These calculated values have been blurred a little, so none is exact

Compound, Space group, Case, Theory, Remark, Result
monoclinic HfO2, -, calcium at a hafnium site next to calcium on the hafnium site, approximate HSE06, the host may rearrange around Ca_Hf–Ca_Hf(-1); the host may rearrange around Ca_Hf(0), binding energy (positive if they attract) (Ca_Hf(-1) + Ca_Hf(0) → Ca_Hf–Ca_Hf(-1)) 1.22 eV
cubic In2O3, -, nearest-neighbour configuration of F substituting for O and F occupying one O site, approximate HSE06, -, "binding energy, neutral complex from neutral partners -0.49 eV"
Ge-I, -, Ga-on-Ge substitution paired with interstitial F at nearest-neighbour distance, approximate HSE06, -, binding energy (positive if they attract) (Fermi level at the conduction band's bottom) -0.62 eV
4H-SiC, -, Mg on Si's site next to interstitial H, approximate HSE06, -, binding energy (positive if they attract) (Fermi level at mid-gap) 2.77 eV
wurtzite GaN, -, substitutional calcium on the gallium sublattice next to a germanium atom occupying a gallium site, approximate HSE06, -, binding energy with pair and constituents neutral 3.18 eV
α-Al2O3, -, nearest-neighbour pair of Ca on the Al sublattice and Hf at a site normally held by Al, approximate HSE06, -, stabilization energy of the pair in Ca_Al(-1) + Hf_Al(-1) → Ca_Al–Hf_Al(-2) 0.25 eV
monoclinic ZrO2, P21/c, N_O-V_O pair, approximate HSE06, -, energy gain upon N_O(-1) + v_O(0) → N_O–v_O(-1) 0.31 eV